A machine-learned model estimated all of the following values to approximate the stated functional; they are not calculations or measurements. Some random noise has been added.

Entry for BAs containing the Bi_As substitutional defect and S at a site normally held by As as nearest neighbours (remark: all defects neutral): surrogate HSE06 binding energy = about 0.7 eV.
Note on the Lu (hcp)/Si(111) interface with Sb on a host lattice site (remark: an idealized interface): segregation energy per atom (most stable interface position minus a position inside the semiconductor) with surrogate r2SCAN is -1.29 eV.
Next is the Y(0001)/anti-CdI2-type Ta2C(01-11) interface with 10.0 atoms/nm² of O (remark: not checked against measurements), where surrogate r2SCAN puts the relaxed work of separation (cost per unit area of detaching the film, with the impurity on the more favourable face) at 1.50 J/m².
We consider Sb substituting for Si at the plane of contact between TaMoN and Si(001) (remark: an idealized interface), for which the surrogate r2SCAN segregation energy per dopant atom is -1.05 eV.
Based on surrogate HSE06, the sequential binding energy (energy with which the preformed neutral cluster holds one further neutral interstitial) for one Cr atom in an interstitial position held at the In4V complex in Si is estimated at about 1.5 eV.
What does surrogate HSE06 give for the binding energy (cost of moving the two defects far apart, all species neutral) of the nearest-neighbour pair of one Mn atom in place of a host Ge atom and Au substituting for Ge in SiGe, ordered as zinc blende (the real alloy is random)? 1.0 eV.
The surrogate HSE06 data give the binding energy for interstitial Na and one Pt atom in place of a host Ge atom side by side in SiGe (F-43m) (remark: all defects neutral) as 1.0 eV.
Estimated neutral complex binding energy for Pd at an interstitial site in the first coordination shell of one Cl atom in an interstitial position in zinc-blende CdTe (surrogate HSE06): 1.01 eV.
